Compound  Space group  Case  Functional  Result
Al2Te3 (aluminum telluride)  Imm2, #44  calculated at 300 K  ML-r²SCAN+rVV10  isotopically pure lattice thermal conductivity 5.5 W/(m K)
Bi7Ca3Li2Cs  Cc, #9  -  ML-r²SCAN+rVV10  mean lattice thermal conductivity with one isotope of each element at 300 K by the Boltzmann equation in r2SCAN 0.57 W/(m K)
Bi3Ag3In4Na4Te14  Cccm, #66  temperature: 300  ML-r2SCAN meta-GGA  mean lattice thermal conductivity with one isotope of each element at 300 K by the Boltzmann equation in r2SCAN 0.36 W/(m K)
CSeTe  C2/m, #12  calculated at 300 K  ML-r²SCAN+rVV10  isotopically pure lattice thermal conductivity 2.91 W/(m K)
Ga5CuS8  C2, #5  -  ML-r2SCAN meta-GGA  mean lattice thermal conductivity with one isotope of each element at 300 K by the Boltzmann equation in r2SCAN 10.4 W/(m K)
Be2TeSe  I-42d  -  ML-r2SCAN meta-GGA  mean lattice thermal conductivity with one isotope of each element at 300 K by the Boltzmann equation in r2SCAN 58 W/(m K)
PrAl3(BO3)4 (praseodymium aluminum borate)  P1, #1  calculated at 300 K  ML-r2SCAN meta-GGA  isotopically pure lattice thermal conductivity 7.8 W/(m K)
SnRuTiMg  F-43m, #216  calculated at 300 K  ML-r2SCAN meta-GGA  isotopically pure lattice thermal conductivity 7.1 W/(m K)